Neural-network predictions (not first-principles results):

crystal, space group, theory, bulk modulus [GPa]
In2GaTe3, Cc, ML-r2SCAN+rVV10, 27.4
Cd4SnS6, No. 9, ML-r2SCAN+rVV10, 42.0